Output of a DFT surrogate for real and hypothetical materials.

With ML-r2SCAN meta-GGA, we obtain for Sn2CoPtNa2 (Cccm, No. 66) a B_0 of 50.5 GPa.
Calculations on a neutral S vacancy in K2ZnS2 (Ibam) (S-rich) with ML-r2SCAN+rVV10 yield a defect formation enthalpy ΔH_f of 3.76 eV.
With ML-HSE06 hybrid DFT, we obtain for La2SeS2 (Pnma) a formation enthalpy of -2.37 eV/atom.
With ML-r2SCAN with HSE06 band edges, we obtain for SiGe(110) with a ScNi overlayer (remark: this method failed a lab check) an E_c − E_F at the interface of 0.49 eV.
With ML-r2SCAN meta-GGA, we obtain for the Li impurity in Ti at T = 750 K a grain-boundary segregation free energy ΔG_seg of -0.16 eV.
Calculations on ML ZrS3 in contact with Ta(110) with ML-r2SCAN+rVV10 with HSE06 band edges (remark: this method failed a lab check) yield an E_c − E_F at the interface of -0.01 eV.
Calculations on In0.57Si0.26Ge0.17O1.715 glass with ML-r2SCAN with HSE06's shift (remark: a learned potential made the glass; this method failed a lab check) yield a predicted optical band gap E_g from the Tauc plot of 3.11 eV.
With ML-r2SCAN+rVV10, we obtain for the neutral Ba vacancy in barium hafnium sulfide (C2/m, No. 12) (barium chemical potential at its upper limit) a defect formation enthalpy ΔH_f of 7.09 eV.
Calculations on the ZnSe(110)/PbS(110) heterojunction, coincidence cell 2 with ML-r2SCAN+rVV10 with HSE06 band edges yield an E_v(film) - E_v(substrate) of -0.60 eV.
Calculations on OsP2(101) grown on Al(100) with ML-r2SCAN+rVV10 (remark: this method failed a lab check) yield an interfacial work of separation of 2.86 J m⁻².
With ML-r2SCAN with hybrid band edges, we obtain for amorphous Lu0.5Zn0.5O0.91N0.23 on 4H-SiC (remark: a learned potential made the glass; this method failed a lab check) a conduction band offset (insulator minus the semiconductor) of -0.97 eV.
With ML-r2SCAN meta-GGA, we obtain for SmNb4Si4Ni2Rh10 (P3m1, No. 156) a B_0 of 223 GPa.
Calculations on bixbyite thulium oxide with ML-HSE06 hybrid DFT yield an electronic dielectric constant of 3.56.
Calculations on Hf6AlCoO17 (P1) with ML-r2SCAN+U yield a B_0 of 196 GPa.
With ML-r2SCAN meta-GGA, we obtain for InZn2LiO4 (I-4, No. 82) a high-frequency dielectric constant ε_∞ (r2SCAN) of 4.09.
With ML-DD-r2SCANH with spin-orbit coupling, we obtain for ZrCaSrO4 (Pmc21, No. 26) a predicted band gap of 6.46 eV.